a-HfSiSrOx (Hf:Si:Sr = 62:31:7) by ML-r²SCAN (remark: a learned potential made the glass) → low-frequency dielectric constant 12.5
amorphous Sn66Te34 oxide by ML-r²SCAN (remark: a learned potential made the glass) → low-frequency dielectric constant 15.6
a-In-Ga-Sn-O (cation ratio In:Ga:Sn = 52:42:6) by ML-r²SCAN (remark: a learned potential made the glass) → low-frequency dielectric constant 14.3
a-TaBiTiOx (Ta:Bi:Ti = 56:31:13) by ML-r²SCAN (remark: a learned potential made the glass) → low-frequency dielectric constant 24.0
a-TiBiNbOx (Ti:Bi:Nb = 83:9:8) by ML-r²SCAN (remark: a learned potential made the glass) → low-frequency dielectric constant 32.6
a-WSnGaOx (W:Sn:Ga = 41:32:27) by ML-r²SCAN (remark: a learned potential made the glass) → low-frequency dielectric constant 10.9
amorphous Sb28Ge9Se63 by ML-r²SCAN (remark: a learned potential made the glass) → low-frequency dielectric constant 18.9
amorphous As26Al34Se40 by ML-r²SCAN (remark: a learned potential made the glass) → low-frequency dielectric constant 10.6